# ML estimates for possibly hypothetical materials

V4Zn3NdO12 (space group Im-3) by ML-r2SCAN+U => permittivity at 633 nm (ε1) 4.6
Sn2Au4Sm (space group I4/mcm) by ML-r2SCAN meta-GGA => resistivity times mean free path 20.7 ×10⁻¹⁶ Ω m²